A machine-learned model estimated all of the following values to approximate the stated functional; they are not calculations or measurements. Some random noise has been added.

Applied to the Si(O)–H(i) complex in rutile (titanium dioxide), surrogate HSE gives the binding energy of the complex (isolated defects minus complex) for neutral pair from neutral constituents as 1.5 eV.
In the surrogate HSE description of boron on the W sublattice in the first coordination shell of a vacant Se site in monolayer WSe₂, the association energy (energy released on pairing, with all species neutral) is 1.3 eV.
In surrogate HSE, the E_b (positive if bound) for neutral defects associated with P on Cd's site next to Se on Te's site in zinc-blende CdTe (F-43m) is 0.2 eV.
This section concerns the Ru<sub>Zn</sub>–Co<sub>i</sub> center in B4 ZnO, whose complex binding energy for neutral pair from neutral constituents (isolated defects minus complex) in surrogate HSE is about 2.4 eV.
This section concerns a defect pair in monolayer MoTe₂ with an adsorbed tungsten atom next to an extra fluorine atom on the monolayer, whose binding energy (separated minus paired, all defects neutral) in surrogate HSE is 0.8 eV.
Checked the surrogate HSE pair binding energy (energy of the isolated neutral defects minus that of the neutral pair) for a single boron adatom immediately neighbouring an added copper atom on top of the layer in monolayer MoS₂ and got 1.2 eV.
System: Br on O's site next to interstitial F in wurtzite BeO (P63mc); functional: surrogate HSE; pair binding energy for neutral pair from neutral constituents (isolated defects minus complex): 5.3 eV.
For a pair of adjacent defects in monolayer MoTe₂ comprising one phosphorus atom in place of a host Te atom and an added zirconium atom on top of the layer, the surrogate HSE pair binding strength (energy by which the neutral pair lies below its separate neutral constituents) is 1.2 eV.
In surrogate HSE, the binding energy Eb for neutral pair from neutral constituents (positive means attraction) associated with the Cl interstitial next to vanadium incorporated on the In sublattice in CuAu-I ordered In0.5Ga0.5As (P-4m2, ordered alloy) is 0.8 eV.
The value we adopt for the surrogate HSE binding energy (positive if they attract) (between neutral defects) of As on O's site next to Br on O's site in α-quartz SiO2 (P3221) is 3.4 eV.
With the surrogate HSE functional, the E$_{b}$ (positive = bound) for neutral defects for the Ag–Te complex (Ag$_{\mathrm{i}}$–Te$_{\mathrm{O}}$) in red copper oxide (No. 224) works out to 0.8 eV.
At the surrogate HSE level, the association energy (neutral defects, positive = bound) for a F substitutional on O complexed with a Cr substitutional on Si (FO–CrSi) in sinoite (Si2N2O) is 4.9 eV.
